Output of a DFT surrogate for known or invented materials.

Task: estimate the ML-r2SCAN+SOC result for Ca6Fe2Ni3P24Pt2 (P21/c).
Answer: conduction-electron spin splitting 0.0 meV

Task: estimate the ML-r2SCAN+SOC result for trigonal RbKMg2P2 (P-3m1, No. 164).
Answer: conduction-electron spin splitting 0.0 meV